A fitted model's guesses for materials that may not exist

ML-r2SCAN predicts that amorphous Fe83P9B8 (remark: a learned potential made the glass; the modulus is about 15% above a fully relaxed glass's) has a Young modulus of 151 GPa.
ML-r2SCAN+rVV10 gives amorphous Ga₀.₅₇Se₀.₂₃As₀.₁₅Sb₀.₀₅ (remark: a learned potential made the glass) a Young modulus of 60 GPa.